Q: What does ML-r²SCAN give for Ac4La2BiIr2O18 in P21/c?
A: The isotopically pure average lattice thermal conductivity at room temperature (r2SCAN, BTE) is 2.25 W m⁻¹ K⁻¹.

Q: What does ML-r²SCAN give for Cu3HgZn2AlSiTe8 in P222?
A: The isotopically pure average lattice thermal conductivity at room temperature (r2SCAN, BTE) is 2.71 W m⁻¹ K⁻¹.